According to ML-HSE06, C12H8B2Cl2O2 in P2_1/c has a predicted band gap of 3.53 eV.